Estimates for ideal, clean interfaces

| formula | method | work of separation [J/m2] |
|---|---|---|
| Fd-3m Lu2Ti2O7(110) on Fm-3m CaO(100) | ML-r²SCAN+rVV10 | 1.4 |
| Fm-3m ErSb(100) on Pm-3m SrTl(110) | ML-r²SCAN+rVV10 | 1 |